Estimates, from a fitted model

We note that LaSeBr has an ML-estimated volume per atom of 29.4 Å³.